Surrogate-model predictions

Compound, Theory, Remark, Work of separation W_sep [J/m^2]
Na(110) on top of VRh3(111), ML-predicted r2SCAN+rVV10, -, 1.63
TaRu(101) on top of CdZnTe2(112) [zincblende (110)], ML-predicted r2SCAN+rVV10, this method failed a lab check: work of separation, 1.89
Pt3Ge2(100) on top of fcc Co(100), ML-predicted r2SCAN+rVV10, -, 3.59
Ni3Si(111) on top of Li3P(10-10), ML-predicted r2SCAN+rVV10, this method failed a lab check: work of separation, 1.45
SrF2(111) on top of Na3P(0001), ML-predicted r2SCAN+rVV10, -, 0.42
Al2O3(100) (β-gallia structure) with a Ni(001) overlayer, ML-predicted r2SCAN+rVV10, this method failed a lab check: a work of adhesion's change between two substrates, 0.9
LiNbO2(0001) on top of Ag2SO4(001), ML-predicted r2SCAN+rVV10, -, 1.1
NbAs(103) on top of TeO2(110), ML-predicted r2SCAN+rVV10, this method failed a lab check: work of separation, 0.91
TaO2(101) on top of Cr2AlC(0001), ML-predicted r2SCAN+rVV10, -, 4
LaCd(110) on top of GaP(110), ML-predicted r2SCAN+rVV10, this method failed a lab check: work of separation, 2.02
V2AlC(0001) on top of CaCO3(10-11), ML-predicted r2SCAN+rVV10, this method failed a lab check: work of separation, 0.93
RuAl2(001) on top of MgF2(100), ML-predicted r2SCAN+rVV10, -, 0.42